Provenance: each value below was estimated by a machine-learned model emulating the named method, and none was calculated or measured. Some random noise has been added.

When the Ca vacancy and a single Sc interstitial on neighbouring sites in CaF2 is treated with surrogate HSE06, the neutral binding energy (referenced to the two isolated neutral defects, positive if pairing is favoured) is 12.0 eV.
The binding energy (cost of moving the two defects far apart, all species neutral) obtained with surrogate HSE06 for monolayer MoSe2 containing an added Zr atom on top of the layer and one F atom in place of a host Se atom as nearest neighbours is 3.2 eV.
Evaluating the binding energy (drop in energy from two distant neutral defects to one neutral pair) for the 1NN complex of one Fe atom adsorbed on the sheet with one Cl atom in place of a host S atom in monolayer WS2 with surrogate HSE06 gives 1.83 eV.
The surrogate HSE06 value of the complex binding energy (sum of the two neutral formation energies minus that of the neutral pair) for the Ni interstitial directly beside C at an interstitial site in C (Fd-3m) is 4.71 eV.
The pairing energy (isolated neutral defects minus neutral pair, positive if bound) obtained with surrogate HSE06 for substitutional C on the Se site directly beside one Mn atom adsorbed on the sheet in monolayer WSe2 is 2.6 eV.
The surrogate HSE06 result for the defect binding energy (pair and separate parts all uncharged, positive means bound) of a single Cr interstitial and a vacant S site on neighbouring sites in zinc-blende ZnS is 2.27 eV.
For Ga2O3 with Hf substituting for Ga sitting right next to one Mo atom in an interstitial position, the binding energy (separated minus paired, all defects neutral) expected from surrogate HSE06 is 0.1 eV.
Q: What is the surrogate HSE06 pair binding strength (energy by which the neutral pair lies below its separate neutral constituents) for Mn at an interstitial site with the Hf_Si substitutional defect as its nearest neighbour in ZrSiO4 (I41/amd)? A: 0.78 eV.
Within the surrogate HSE06 approximation, the binding energy (neutral pair relative to its separate neutral parts, positive if bound) for a single Hf atom replacing W immediately neighbouring Si at a site normally held by S in monolayer WS2 takes the value 0.4 eV.
Method: surrogate HSE06; property: binding energy (energy released when two neutral defects form a neutral pair); structure: a defect pair in Si2N2O (Cmc21) with Sn occupying one Si site next to a vacancy on the N sublattice; value: 3.21 eV.
Our surrogate HSE06 estimate of the pair binding energy (neutral charge states, negative if unbound) for a vacant B site and substitutional Cl on the N site on neighbouring sites in cubic BN is 7.66 eV.
If surrogate HSE06 is used for one Au atom adsorbed on the sheet with an added Ru atom on top of the layer as its nearest neighbour in monolayer MoTe2, the resulting binding energy (separated minus paired, all defects neutral) is about 1.37 eV.
In this work, the binding energy (energy released when two neutral defects form a neutral pair) for Si substituting for O as a nearest neighbour of a single Ta interstitial in quartz-type GeO2 at the surrogate HSE06 level is 2.0 eV.
The surrogate HSE06 value of the defect-pair binding energy (all species neutral, positive for attraction) for one Co atom in an interstitial position paired with the Zn interstitial at nearest-neighbour distance in zinc-blende ZnSe is 1.2 eV.
Entry for Ca on the Ga sublattice in the first coordination shell of a single Mo atom replacing In in InGaAs2: surrogate HSE06 pair binding energy (energy of the isolated neutral defects minus that of the neutral pair) = 0.6 eV.
The surrogate HSE06 result for the neutral-pair binding energy (positive when the pair is more stable than its separate neutral parts) of La on a host lattice site in the first coordination shell of a single Mn atom replacing C in C (Fd-3m) is 3.13 eV.
The surrogate HSE06 defect-defect binding energy for Y at a site normally held by Ga next to Ta at a site normally held by Ga in GaN (P63mc) (remark: all defects neutral) is 0.59 eV.
